| Crystal | Space group | Functional | Heat of formation [eV per atom] |
|---|---|---|---|
| Bi2Nb3N | I4/mmm, no. 139 | ML-PBEsol | -0.40 |
| Au4TcIn2Al5Sr2 | P-3m1, no. 164 | ML-r2SCAN | -0.52 |
| Cd2BeLiBO5 | Cc, no. 9 | ML-r2SCAN | -2.06 |
| SrSO4 (strontium sulphate) | Cmcm, no. 63 | ML-r2SCAN | -2.40 |
| ReCu2Cl6 | P-1, no. 2 | ML-r²SCAN+rVV10 | -0.79 |
| Sc6Si3TeSe2 | C2/m, no. 12 | ML-r2SCAN | -1.24 |
| Pr3Si2S8I | C2/c, no. 15 | ML-r2SCAN | -1.70 |
| Y3NiSr | I4mm, no. 107 | ML-r2SCAN | -0.03 |